Q: What does ML-r²SCANh give for orthorhombic Bi2S3O10 (Fddd) (remark: without LO-TO splitting)?
A: The highest-frequency Γ mode without LO–TO splitting is 1211 1/cm.

Task: estimate the ML-r2SCAN result for Ca2BNbO6 (R3) (remark: without LO-TO splitting).
Answer: highest-frequency Γ mode without LO–TO splitting 1083 1/cm

Q: What does ML-r2SCAN give for rhombohedral MgYO2F (R3m) (remark: without LO-TO splitting)?
A: The highest-frequency Γ mode without LO–TO splitting is 603 1/cm.

Task: estimate the ML-PBEsol result for orthorhombic NbTm3O7 (C2221) (remark: without LO-TO splitting).
Answer: highest-frequency Γ mode without LO–TO splitting 869 1/cm

Q: What does ML-r2SCAN give for cubic ordered MgTe0.25S0.75 (Pm-3m) (remark: without LO-TO splitting)?
A: The highest-frequency Γ mode without LO–TO splitting is 283 1/cm.

Task: estimate the ML-r2SCAN result for Ac2GaAlO6 (P21/m) (remark: without LO-TO splitting).
Answer: highest-frequency Γ mode without LO–TO splitting 754 1/cm

Q: What does ML-r2SCAN give for LiOsWO6 (P42nm) (remark: without LO-TO splitting)?
A: The highest-frequency Γ mode without LO–TO splitting is 890 1/cm.

Task: estimate the ML-r2SCAN result for monoclinic Ga2YFrS6 (P21) (remark: without LO-TO splitting).
Answer: highest-frequency Γ mode without LO–TO splitting 472 1/cm

Q: What does ML-r²SCAN+U give for monoclinic NiZnO2 (C2/m) (remark: without LO-TO splitting)?
A: The highest-frequency Γ mode without LO–TO splitting is 516 1/cm.

Q: What does ML-r2SCAN give for monoclinic SnSmF7 (P21/c) (remark: without LO-TO splitting)?
A: The highest-frequency Γ mode without LO–TO splitting is 640 1/cm.

Q: What does ML-r²SCANh give for triclinic NbRa4Si3SbO14 (P1) (remark: without LO-TO splitting)?
A: The highest-frequency Γ mode without LO–TO splitting is 1048 1/cm.

Q: What does ML-r2SCAN give for orthorhombic SrMg3O4 (Cmmm) (remark: without LO-TO splitting)?
A: The highest-frequency Γ mode without LO–TO splitting is 612 1/cm.